Rough figures, taken from calculations and perturbed at random.

This section concerns substitutional Cl on the S site paired with substitutional Mo on the W site (ClS–MoW) in 2H-tungsten disulphide (P63/mmc), whose complex binding energy (positive if bound) for neutral pair from neutral constituents in approximate HSE06 is 0.3 eV.
Note that the approximate HSE06 complex binding energy (positive if bound) for neutral pair from neutral constituents for substitutional C on the Si site paired with Cu in an interstitial position (C_Si–Cu_i) in α-quartz silicon dioxide (P3221) (remark: C_Si–Cu_i can rearrange into a lower defect) is 1.9 eV.
In approximate HSE06, the complex binding energy (positive if bound) for neutral pair from neutral constituents associated with substitutional Al on the Ti site paired with substitutional Mg on the Ti site (AlTi–MgTi) in rutile titania (remark: sensitive to the host's soft mode) is 0.51 eV.
Evaluating the complex binding energy (positive if bound) for neutral pair from neutral constituents for substitutional Mg on the Hf site paired with Cu in an interstitial position (Mg_Hf–Cu_i) in monoclinic hafnium dioxide (P21/c) with approximate HSE06 gives 6.2 eV.
Result for substitutional Mn on the Ga site paired with a Ga interstitial (Mn_Ga–Ga_i) in wurtzite gallium(III) nitride (P63mc) (remark: Mn_Ga–Ga_i(+1) has rearranged away from the named sites), approximate HSE06 level, complex binding energy (positive if bound) for neutral pair from neutral constituents: 3.8 eV.
Property: complex binding energy (positive if bound) for neutral pair from neutral constituents; system: substitutional Se on the As site paired with substitutional Zn on the Ga site (SeAs–ZnGa) in zinc-blende gallium(III) arsenide (F-43m); approximate HSE06 value: about 1.86 eV.
The table lists the approximate HSE06 complex binding energy (positive if bound) for neutral pair from neutral constituents for C on Si's site next to Sn on Ge's site in zinc-blende SiGe (F-43m, an ordered alloy) (remark: C_Si–Sn_Ge(0) can rearrange into a lower defect; C_Si(0) can rearrange into a lower defect; Sn_Ge(0) can rearrange into a lower defect) as 0.39 eV.
Density functional theory with approximate HSE06 puts the complex binding energy (positive if bound) for neutral pair from neutral constituents for substitutional Si on the Al site paired with substitutional Si on the Al site (SiAl–SiAl) in theta-aluminium oxide at about 2.04 eV.
Here the complex binding energy (positive if bound) for neutral pair from neutral constituents for substitutional Ge on the Ga site paired with substitutional In on the Ga site (GeGa–InGa) in wurtzite gallium(III) nitride is given by approximate HSE06 as 0.30 eV.
With the approximate HSE06 functional, the complex binding energy (positive if bound) for neutral pair from neutral constituents for substitutional Ga on the Zr site paired with an O vacancy defect (GaZr–VO) in monoclinic zirconium oxide (P21/c) works out to 3.65 eV.
For reference, the approximate HSE06 complex binding energy (positive if bound) for neutral pair from neutral constituents for substitutional F on the O site paired with substitutional P on the Si site (FO–PSi) in zircon-type hafnium orthosilicate is 4.1 eV.
With approximate HSE06, the complex binding energy (positive if bound) for neutral pair from neutral constituents for substitutional Ge on the Si site paired with Si on the N site (GeSi–SiN) in β-silicon nitride (remark: Ge_Si–Si_N(0) can rearrange into a lower defect; Ge_Si–Si_N can rearrange into a lower defect) is 1.6 eV.
The approximate HSE06 value of the complex binding energy (positive if bound) for neutral pair from neutral constituents for an Al substitutional paired with a S substitutional (AlC–SC) in cubic diamond (carbon) is about 3.8 eV.
Note that the approximate HSE06 complex binding energy (positive if bound) for neutral pair from neutral constituents for O on P's site next to Zn on In's site in zinc-blende InP (F-43m) is 2.04 eV.
Within approximate HSE06, the complex binding energy (positive if bound) for neutral pair from neutral constituents for substitutional Y on the Ca site paired with H in an interstitial position (Y_Ca–H_i) in cubic calcium fluoride (Fm-3m) comes to 4.4 eV.
